Calculated results with some random noise added

* 4H-carborundum, P at the C position next to interstitial H: approximate HSE06 E_b (P_{C}^• + H_{i}′ ⇌ (P_{C}-H_{i})^×, isolated defects minus complex) 0.86 eV
* ferroelectric orthorhombic hafnium(IV) oxide, Sr at the Hf position next to Ta at the Hf position: approximate HSE06 (remark: some electrons of Sr_Hf–Ta_Hf(-5) may be the host's own; Sr_Hf–Ta_Hf(-5) may not be converged; some electrons of Sr_Hf–Ta_Hf(-6) may be the host's own; Sr_Hf–Ta_Hf(-6) may not be converged) E(5-/6-) - E_VBM 5.67 eV